# Approximate values from a learned model for possibly hypothetical materials (not calculations)

[ML-r²SCAN+rVV10] hafnium magnesium zinc oxide (Hf₄Mg₃ZnO₁₂) [P2₁/c, #14]: theoretical density = 7.87 g/cm3
[ML-r²SCAN+rVV10] CaGe5S8 [F-43m]: interband contribution to ε_2 at 0.5 eV = 16.1
[ML-r²SCAN+rVV10] Rb2TcBr6 [Fm-3m]: E_coh per atom = 3.19 eV per atom
[ML-r2SCAN] Sc₃Ge₂S [Immm, #71]: interband contribution to ε_2 at 5 eV = 7.90